compound, space group, case, method, remark, result
tetragonal Nd2O2Te, I4/mmm, -, ML-r2SCAN meta-GGA, -, electronic permittivity 6.27
cubic BeHf4N3, Pm-3m, -, ML-PBEsol + SOC, -, phonon-limited resistivity at 300 K 27.7 μΩ cm
BaxPb1−xSnO3 (x = 0.5)/KTaO3 on Ba0.5Sr0.5Hf0.5Sn0.5O3(001), -, -, an ML model of a dielectric-dependent hybrid + SOC, this method failed a lab check, hole barrier from the first layer into the second -0.08 eV
NbRuCu, Pnma, (001) surface, ML-r2SCAN meta-GGA, -, surface energy 2.21 J/m²
Tb0.8Ta0.2O1.7 on a 1L MoS2 substrate, -, -, ML-r2SCAN with hybrid band edges, a learned potential made the glass; this method failed a lab check; 4f levels left out, electron barrier 3.21 eV
rhombohedral HfMgO3, R3c, "neutral O monovacancy (V(O)), under oxygen-rich conditions", ML-r2SCAN meta-GGA, -, formation energy 7.25 eV
orthorhombic F5GaPd, Immm, La dopant on a Pd site (La(Pd)), ML-DD-RSH-CAM, further charges may be stable, transition level above valence band (0/-1) 5.39 eV
Ca4ZrIn7Pt8, P21/m, (10-1) surface, ML-r2SCAN+rVV10, -, work function 3.70 eV
orthorhombic F2SnTe (010) surface, Pna2_1, -, ML-r2SCAN meta-GGA, -, ionization energy 6.26 eV
1L ZrSe3/Pt (111) interface, -, -, ML-r2SCAN+rVV10, -, unrelaxed work of separation 1.73 J/m²
Pd7WSnO, P1, (1-20) surface, ML-r2SCAN meta-GGA, -, work function 4.85 eV
P3121 BeF2(10-11) on Fm-3m SrO(100), -, -, ML-r2SCAN+rVV10, this method failed a lab check, work of separation 1.01 J/m²
O dissolved in Co (hcp) at 550 K, -, -, ML-r2SCAN meta-GGA, -, free energy of segregation to grain boundaries -0.90 eV
Ge5H4MgN2O5, Pc, -, ML-r2SCAN+rVV10, -, hole mass 2.58 m_e
PdCu/AlN (10-10) stack, -, -, ML-r2SCAN meta-GGA, -, interface energy 2.19 J/m²
orthorhombic O4SbTa, Pnna, -, "ML-HSE06 with spin-orbit coupling where it matters, over all directions", -, electron effective mass 1.34 electron masses
NaxAg1−xTaO3 (x = 0.5)/SrSnO3 on K0.5Ag0.5TaO3(001), -, -, an ML model of a dielectric-dependent hybrid + SOC, this method failed a lab check, hole barrier from the first layer into the second 1.05 eV
CaAlO(BO3), Pnma, "(010) surface, from the bulk band edges", ML-r2SCAN meta-GGA, -, ionization energy 5.69 eV
Hf3Fe2IrGa3, P-1, -, ML-r2SCAN meta-GGA, -, plasma frequency 2.05 eV
cubic Er4Rh7Sb6, Im-3m, -, ML-r2SCAN meta-GGA, -, plasma frequency 2.45 eV
orthorhombic Al5NdNi2, Immm, -, ML-r2SCAN meta-GGA, -, bulk modulus 107 GPa
Cd(B4H3N2Br)2(SBN)2, P-1, -, ML-r2SCAN+rVV10, -, electron effective mass 1.30 electron masses
"a-P-Al-O-N (cation ratio P:Al = 59:41, N/(N+O) = 0.2)", -, -, ML-r2SCAN meta-GGA, a learned potential made the glass, estimated gap with tail states 3.90 eV
hexagonal Au3Pd3Rh2 (11-22) surface, P-62m, -, ML-r2SCAN meta-GGA, -, adsorption energy of H by r2SCAN -0.59 eV
orthorhombic Au2GaPd, Fmmm, "neutral Ga monovacancy (V(Ga)), under gallium-rich conditions", ML-r2SCAN meta-GGA, -, formation energy 0.93 eV
monoclinic BiCa3GaO9U, Cm, -, ML-r2SCAN+rVV10, -, formation energy -2.86 eV per atom
tetragonal As6Ge2In2MgZn, I-4, for T = 300 K, ML-r2SCAN+rVV10, -, isotopically pure lattice thermal conductivity 11.2 W/(m K)
body-centered tetragonal In (001)/fluorite-type NiSi2 (111), -, -, ML-r2SCAN+rVV10, this method failed a lab check, work of separation 1.36 J/m²
MgBe3Se4, P-43m, -, ML-r2SCAN+rVV10, without LO-TO splitting, highest zone-center phonon 525 cm⁻¹
hexagonal KSb5Ti3, P6/mmm, -, ML-r2SCAN+rVV10, -, formation energy -0.49 eV per atom
monoclinic H2O4RhTl, Pm, "migration of the O vacancy, ion charge: -2, path: the easiest", ML-r2SCAN+rVV10 on a learned potential's paths, -, migration barrier 1.14 eV
Li4Y3Np2Sc6Cu13S26, P-1, -, ML-r2SCAN meta-GGA, -, estimated band gap 1.05 eV